# Machine-learning estimates

largely disordered Zn on amorphous Al2O3 was studied in ML-r2SCAN (remark: a learned potential made the glass; this method failed a lab check), where its effective work function equals 3.96 eV.
a Ru3Al gate on amorphous Al2O3 was studied in ML-r2SCAN (remark: a learned potential made the glass; this method failed a lab check), where its effective work function equals 4.36 eV.
a largely disordered NiTi gate on amorphous HfO2, with 7 O/nm² at the interface was studied in ML-r2SCAN (remark: a learned potential made the glass; this method failed a lab check), where its effective work function equals 3.92 eV.
Within ML-r2SCAN, Zn3W on amorphous SiO2 (remark: a learned potential made the glass; this method failed a lab check) is found to have an effective work function of 3.99 eV.
Within ML-r2SCAN, Ag3Ir on amorphous ZrO2 (remark: a learned potential made the glass; this method failed a lab check) is found to have an effective work function of 4.15 eV.
Within ML-r2SCAN, a CaMo gate on amorphous ZrO2 (remark: a learned potential made the glass; this method failed a lab check) is found to have an effective work function of 3.56 eV.
a RhSc gate on amorphous Al2O3 was studied in ML-r2SCAN (remark: a learned potential made the glass; this method failed a lab check), where its effective work function equals 3.65 eV.
Within ML-r2SCAN, Hf3Co on amorphous SiO2 (remark: a learned potential made the glass; this method failed a lab check) is found to have an effective work function of 3.65 eV.
a Sc3Ir gate on amorphous ZrO2 was studied in ML-r2SCAN (remark: a learned potential made the glass; this method failed a lab check), where its effective work function equals 3.58 eV.
Within ML-r2SCAN, a crystalline Mo3Ru gate on amorphous ZrO2, with 2 O/nm² at the interface (remark: a learned potential made the glass; this method failed a lab check) is found to have an effective work function of 4.20 eV.
a Pb3In gate on amorphous ZrO2 was studied in ML-r2SCAN (remark: a learned potential made the glass; this method failed a lab check), where its effective work function equals 4.08 eV.
a crystalline Mo3NbC4 gate on amorphous Al2O3, with 2 O/nm² at the interface was studied in ML-r2SCAN (remark: a learned potential made the glass; this method failed a lab check), where its effective work function equals 4.17 eV.
crystalline Re3TaN4 on amorphous HfO2 was studied in ML-r2SCAN (remark: a learned potential made the glass; this method failed a lab check), where its effective work function equals 4.71 eV.
a Fe3V gate on amorphous ZrO2 was studied in ML-r2SCAN (remark: a learned potential made the glass; this method failed a lab check), where its effective work function equals 4.17 eV.
a Tl3Pt gate on amorphous ZrO2 was studied in ML-r2SCAN (remark: a learned potential made the glass; this method failed a lab check), where its effective work function equals 3.93 eV.
a largely disordered AgRu gate on amorphous ZrO2, with 4.5 O/nm² at the interface was studied in ML-r2SCAN (remark: a learned potential made the glass; this method failed a lab check), where its effective work function equals 5.09 eV.
an Y3W gate on amorphous Al2O3 was studied in ML-r2SCAN (remark: a learned potential made the glass; this method failed a lab check), where its effective work function equals 3.38 eV.
Within ML-r2SCAN, a largely disordered Hf3Ca gate on amorphous ZrO2, with 4.5 O/nm² at the interface (remark: a learned potential made the glass; this method failed a lab check) is found to have an effective work function of 3.46 eV.
a Pb3La gate on amorphous HfSiO4 was studied in ML-r2SCAN (remark: a learned potential made the glass; this method failed a lab check), where its effective work function equals 3.85 eV.
a crystalline Mo3ZrN4 gate on amorphous ZrO2 was studied in ML-r2SCAN (remark: a learned potential made the glass; this method failed a lab check), where its effective work function equals 3.66 eV.
Within ML-r2SCAN, an IrNb gate on amorphous HfO2, with 2 O/nm² at the interface (remark: a learned potential made the glass; this method failed a lab check) is found to have an effective work function of 4.22 eV.
Within ML-r2SCAN, a crystalline W3Al gate on amorphous HfO2, with 2 O/nm² at the interface (remark: a learned potential made the glass; this method failed a lab check) is found to have an effective work function of 4.03 eV.
a NbSb gate on amorphous Al2O3 was studied in ML-r2SCAN (remark: a learned potential made the glass; this method failed a lab check), where its effective work function equals 4.58 eV.
a TlW gate on amorphous ZrO2, with 4.5 O/nm² at the interface was studied in ML-r2SCAN (remark: a learned potential made the glass; this method failed a lab check), where its effective work function equals 4.43 eV.
Within ML-r2SCAN, a Nb3Ti gate on amorphous HfO2, with 2 O/nm² at the interface (remark: a learned potential made the glass; this method failed a lab check) is found to have an effective work function of 3.76 eV.
a Mo3Al gate on amorphous HfO2, with 2 O/nm² at the interface was studied in ML-r2SCAN (remark: a learned potential made the glass; this method failed a lab check), where its effective work function equals 4.02 eV.
Within ML-r2SCAN, an Os3Ta gate on amorphous Al2O3, with 4.5 O/nm² at the interface (remark: a learned potential made the glass; this method failed a lab check) is found to have an effective work function of 4.81 eV.
a Co gate on amorphous HfO2 was studied in ML-r2SCAN (remark: a learned potential made the glass; this method failed a lab check), where its effective work function equals 4.29 eV.
a LaTl gate on amorphous SiO2 was studied in ML-r2SCAN (remark: a learned potential made the glass; this method failed a lab check), where its effective work function equals 3.22 eV.
a W3Mn gate on amorphous Al2O3 was studied in ML-r2SCAN (remark: a learned potential made the glass; this method failed a lab check), where its effective work function equals 4.06 eV.
Within ML-r2SCAN, a ReSb gate on amorphous HfO2 (remark: a learned potential made the glass; this method failed a lab check) is found to have an effective work function of 4.59 eV.
a Hf3Bi gate on amorphous Al2O3, with 4.5 O/nm² at the interface was studied in ML-r2SCAN (remark: a learned potential made the glass; this method failed a lab check), where its effective work function equals 3.70 eV.